# Surrogate-model predictions for real and hypothetical materials (not first-principles results)

Crystal & Symmetry & Functional & Remark & Estimated energy gap [eV] \\
\hline
Nd$_5$NSe$_4$ & C2/m & ML-r2SCAN & 4f levels left out & 0.00 \\
Mn$_6$Si$_5$ & Ibam & ML-PBEsol & - & 0.00 \\
Rh$_4$In$_7$Y$_7$Ca$_6$ & Imma & ML-r2SCAN & - & 0.00 \\
C$_{12}$H$_6$CdHg$_2$N$_2$O$_4$ & C2/c & ML-r2SCAN+rVV10 & - & 2.88 \\